Surrogate-model predictions

4H-SiC (P63mc), complex of vanadium replacing Si and Sr replacing C | ML-estimated HSE06 | binding energy (positive if they attract) (Fermi level at the valence band's top): 0.39 eV
α-Al2O3 (R-3c), nearest-neighbour configuration of Ag at a site normally held by Al and a single Ga atom replacing Al | ML-estimated HSE06 | defect-pair binding energy for Ag_Al(+1) + Ga_Al(0) → Ag_Al–Ga_Al(+1): 0.09 eV
C, mobile interstitial Ru [+1], diamond-cubic | ML-HSE06 | diffusion barrier: 2.15 eV
bulk 2H-WSe2, 1NN complex of Ti at a site normally held by W with B on the W sublattice | ML-HSE06 (remark: shallow levels aren't counted) | transition level above valence band (0/-1): 0.25 eV
GaN (P63mc), W on the Ga site paired with a Ga vacancy carrying total charge 0, wurtzite | estimated r2SCAN | migration barrier: 2.87 eV
β-Ga2O3, Sn-on-Ga substitution as a nearest neighbour of interstitial Li | surrogate HSE06 | binding energy with pair and constituents neutral: -0.27 eV
wurtzite AlN (P63mc), Ge replacing an Al atom next to a Te_N substitution | surrogate HSE06 | defect-pair binding energy for Ge_Al(-1) + Te_N(0) → Ge_Al–Te_N(-1): 1.53 eV
2H-MoS2 (P63/mmc), substitutional P on the S sublattice paired with an extra, interstitial O atom | surrogate HSE06 | pair binding energy for a Fermi level at the valence band's top: 0.5 eV
HfZrO4 (Pc), vacancy on the Zr sublattice as a nearest neighbour of Co at an interstitial site, an ordered alloy | ML-estimated HSE06 | binding energy (Fermi level at the host's own trapped hole's level): 1.63 eV
zinc-blende GaSb (F-43m), complex of Se on the Sb sublattice and interstitial H at nearest-neighbour separation | surrogate HSE06 | fixed-charge binding energy for Se_Sb(+1) + H_i(+1) → Se_Sb–H_i(+2): 0.02 eV
beta-Si3N4, N monovacancy as a nearest neighbour of the N monovacancy | ML-predicted HSE06 | pair binding energy for a Fermi level at the valence band's top: -2.07 eV
tetragonal SrTiO3, Fe in place of one Ti atom paired with a missing Ti atom | surrogate HSE06 | charge-conserving binding energy for Fe_Ti(+1) + v_Ti(0) → Fe_Ti–v_Ti(+1): 0.18 eV
m-HfO2, complex of Re substituting for Hf and substitutional Sn on the Hf sublattice | ML-estimated HSE06 | fixed-charge binding energy (q = 0): 0.01 eV
GaP (F-43m), Si(P) diffusing via V(P), q = 0, zinc-blende | ML-estimated r2SCAN | hopping barrier for long-range diffusion: 2.72 eV
rutile SnO2, Ge_Sn-S_O pair | ML-HSE06 | binding energy (positive if they attract) (Fermi level at the conduction band's bottom): 0.34 eV
Cu2O (Pn-3m), interstitial Si diffusion, cuprite, charge -2 | ML-r2SCAN | energy barrier for diffusion (excluding formation): 0.7 eV